Surrogate-model predictions for materials that may not exist (not calculations):

1. bismuth oxide iodide (BiOI) (P4/nmm, No. 129): ML-r2SCAN + SOC r2SCAN band gap with spin-orbit coupling 1.38 eV
2. Au₂AlBS₄ (I4̄, No. 82): ML-r2SCAN + SOC r2SCAN band gap with spin-orbit coupling 1.41 eV
3. Rb8GeH6Br9F9 (P-1): ML-r2SCAN + SOC r2SCAN band gap with spin-orbit coupling 3.17 eV
4. K₂ZnSe₂ (Ibam, No. 72): ML-r2SCAN + SOC r2SCAN band gap with spin-orbit coupling 2.74 eV
5. Na₄CaBr₆ (Cmcm, No. 63): ML-r2SCAN + SOC r2SCAN band gap with spin-orbit coupling 4.92 eV
6. RbIO3 (R3): ML-r2SCAN + SOC r2SCAN band gap with spin-orbit coupling 3.22 eV
7. YIrF7 (P21): ML-r2SCAN + SOC r2SCAN band gap with spin-orbit coupling 0.65 eV
8. LuBi3O4Br4 (Amm2): ML-r2SCAN + SOC r2SCAN band gap with spin-orbit coupling 2.25 eV
9. C8H20ReCaNO3 (C2): ML-r2SCAN + SOC r2SCAN band gap with spin-orbit coupling 2.84 eV
10. HgZnS₂ (P4̄m2, No. 115): ML-r2SCAN + SOC r2SCAN band gap with spin-orbit coupling 0.90 eV
11. Si₃₁H₁₆ScF₁₃N₂ (P1, No. 1): ML-r2SCAN + SOC r2SCAN band gap with spin-orbit coupling 1.60 eV
12. InF4 (P1): ML-r2SCAN + SOC r2SCAN band gap with spin-orbit coupling 3.58 eV
13. SrTaF₇ (P2₁/m, No. 11): ML-r2SCAN + SOC r2SCAN band gap with spin-orbit coupling 6.20 eV
14. Na₂SrGeSe₄ (I4̄2m, No. 121): ML-r2SCAN + SOC r2SCAN band gap with spin-orbit coupling 1.75 eV
15. GeSn₂O₆ (P4₂/mnm, No. 136): ML-r2SCAN + SOC r2SCAN band gap with spin-orbit coupling 1.87 eV
16. Cs₇GaHg₇F₃₈ (Cmce, No. 64): ML-r2SCAN + SOC r2SCAN band gap with spin-orbit coupling 0.48 eV
17. AgZrRhGe (F4̄3m, No. 216): ML-r2SCAN + SOC r2SCAN band gap with spin-orbit coupling 0.48 eV
18. SnOS (P2₁3, No. 198): ML-r2SCAN + SOC r2SCAN band gap with spin-orbit coupling 1.62 eV
19. MnBC₅O₅Cl₂ (Fdd2, No. 43): ML-r2SCAN + SOC r2SCAN band gap with spin-orbit coupling 4.04 eV
20. AgMg₂GaTe₄ (I4̄2m, No. 121): ML-r2SCAN + SOC r2SCAN band gap with spin-orbit coupling 1.61 eV
21. NbCdTeCl₉ (P1̄, No. 2): ML-r2SCAN + SOC r2SCAN band gap with spin-orbit coupling 1.95 eV
22. Rb4Ta2CoSb2IrPb9 (P21): ML-r2SCAN + SOC r2SCAN band gap with spin-orbit coupling 0.43 eV
23. C3H10N2SeCu (Pbcm): ML-r2SCAN + SOC r2SCAN band gap with spin-orbit coupling 1.89 eV
24. Rb₅NbSe₄F₂ (Amm2, No. 38): ML-r2SCAN + SOC r2SCAN band gap with spin-orbit coupling 2.36 eV